Surrogate-model predictions

polar orthorhombic HfO2, C_i-Mn_i complex by ML-estimated HSE06 (remark: shallow levels aren't counted) => -2/-3 ionization level above the VBM 4.93 eV
zinc-blende SiGe, Sn substituting for Ge and the Fe interstitial side by side, an ordered alloy by surrogate HSE06 (remark: shallow levels aren't counted) => transition level above valence band (+1/0) 0.53 eV
α-Al2O3, Te_O-V_Al complex by ML-estimated HSE06 (remark: shallow levels aren't counted) => position of the -1/-2 level above the VBM 3.33 eV
β-Ga2O3, Re in place of one Ga atom paired with a missing Ga atom by ML-estimated HSE06 (remark: shallow levels aren't counted) => thermodynamic +1/0 level above the valence band 1.7 eV
α-quartz silicon dioxide, arsenic at the oxygen position adjacent to an interstitial vanadium atom by ML-HSE (remark: shallow levels aren't counted) => acceptor level (0/-) above Ev 6.7 eV
4H-SiC, single Ga atom replacing Si and substitutional Sc on the C site side by side by surrogate HSE06 (remark: shallow levels aren't counted) => transition level above valence band (0/-1) 1.84 eV
hexagonal La2O3 (P-3m1), F on O's site next to Ga on O's site by ML-predicted HSE06 (remark: shallow levels aren't counted) => energy of the -2/-4 transition above the valence band top 5.1 eV
wurtzite AlN (P63mc), one Cl atom in an interstitial position in the first coordination shell of Nb occupying one Al site by ML-HSE06 (remark: shallow levels aren't counted) => transition level above valence band (+3/+2) 1.75 eV